Output of a DFT surrogate for known or invented materials (not calculations):

With ML-r2SCAN, we obtain for C and Ge on each other's sites in GeC (F-43m) (charge: 0) a close anti-site pair energy of 5.74 eV. With ML-r2SCAN, we obtain for one ruthenium and one titanium atom with their lattice sites swapped in Ti$_5$RuV$_2$ (I4/mmm, tetragonal) (charge: 0) a close anti-site pair energy of 0.27 eV. With ML-r2SCAN, we obtain for one bismuth and one tantalum atom with their lattice sites swapped in BiTa$_3$O$_9$ (P2$_1$/m, monoclinic) (charge: 0) a close anti-site pair energy of 3.11 eV. With ML-r2SCAN, we obtain for one gallium and one actinium atom with their lattice sites swapped in Ac$_2$GaN$_3$ (C2/c, monoclinic) (charge: 0) a close anti-site pair energy of 4.74 eV. Calculations on one strontium and one gallium atom with their lattice sites swapped in Sr$_2$Ga$_2$O$_5$ (Pba2, orthorhombic) (charge: 0) with ML-r2SCAN yield a close anti-site pair energy of 2.83 eV. With ML-r2SCAN, we obtain for one nickel and one strontium atom with their lattice sites swapped in NiSrTi$_2$O$_6$ (I4mm, tetragonal) (charge: 0) a close anti-site pair energy of 3.47 eV. With ML-r2SCAN, we obtain for one arsenic and one palladium atom with their lattice sites swapped in Pd$_4$As$_3$ (C2/m, monoclinic) (charge: 0) a close anti-site pair energy of 1.78 eV. With ML-r2SCAN+U, we obtain for one yttrium and one molybdenum atom with their lattice sites swapped in Y$_2$Mn$_2$Mo$_2$WO$_{12}$ (C2, monoclinic) (charge: 0) a close anti-site pair energy of 2.01 eV. With ML-r2SCAN, we obtain for one gallium and one ruthenium atom with their lattice sites swapped in Sn$_6$RuGa$_2$ (P$\bar{6}$2m, hexagonal) (charge: 0) a close anti-site pair energy of 1.15 eV. With ML-r2SCAN, we obtain for In and Ni on each other's sites in Mn12InNiGe6 (I-4m2) (charge: 0) a close anti-site pair energy of 1.13 eV. Calculations on one silver and one yttrium atom with their lattice sites swapped in Y$_2$Ag$_7$ (Cmcm, orthorhombic) (charge: 0) with ML-r2SCAN yield a close anti-site pair energy of 1.25 eV. Calculations on one tantalum and one osmium atom with their lattice sites swapped in TaOs$_3$ (Fm$\bar{3}$m, cubic) (charge: 0) with ML-r2SCAN yield a close anti-site pair energy of 0.18 eV. Calculations on one zinc and one oxygen atom with their lattice sites swapped in ZnO (zinc oxide) (P6$_3$mc, hexagonal) (charge: 0) with ML-r2SCAN+U yield a close anti-site pair energy of 10.02 eV. Calculations on O and S on each other's sites in Sb3O2S3 (I4/mmm) (charge: 0) with ML-r2SCAN+rVV10 yield a close anti-site pair energy of 1.28 eV. Calculations on one strontium and one potassium atom with their lattice sites swapped in KSrCeSbO$_6$ (F$\bar{4}$3m, cubic) (charge: 0) with ML-r2SCAN+U yield a close anti-site pair energy of 0.39 eV. Calculations on one iron and one antimony atom with their lattice sites swapped in InFeSb$_2$ (P4/nmm, tetragonal) (charge: 0) with ML-r2SCAN+rVV10 yield a close anti-site pair energy of 2.32 eV. With ML-r2SCAN, we obtain for one ruthenium and one gold atom with their lattice sites swapped in AuRu$_2$ (P6$_3$/mmc, hexagonal) (charge: 0) a close anti-site pair energy of 0.42 eV. Calculations on Cr and Ta on each other's sites in Ta2Cr2Sn3 (C2/m) (charge: 0) with ML-r2SCAN yield a close anti-site pair energy of 0.69 eV. With ML-r2SCAN+rVV10, we obtain for one tellurium and one germanium atom with their lattice sites swapped in MnGeTeO$_6$ (Pna2$_1$, orthorhombic) (charge: 0) a close anti-site pair energy of 0.90 eV. Calculations on one lead and one selenium atom with their lattice sites swapped in PbSeO$_3$ (lead selenite) (P2$_1$/c, monoclinic) (charge: 0) with ML-r2SCAN yield a close anti-site pair energy of 2.31 eV. With ML-r2SCAN, we obtain for one phosphorus and one potassium atom with their lattice sites swapped in KZnGaP$_2$ (I$\bar{4}$m2, tetragonal) (charge: 0) a close anti-site pair energy of 3.91 eV. Calculations on one bismuth and one antimony atom with their lattice sites swapped in Bi$_4$Sb$_2$O$_{11}$ (P$\bar{1}$, triclinic) (charge: 0) with ML-r2SCAN yield a close anti-site pair energy of 2.18 eV. With ML-r2SCAN, we obtain for Zn and In on each other's sites in Mg6Zn2In (Immm) (charge: 0) a close anti-site pair energy of 0.06 eV. With ML-r2SCAN, we obtain for Pb and Bi on each other's sites in CoNiBi12Pt9Pb9 (Pmn21) (charge: 0) a close anti-site pair energy of 0.02 eV.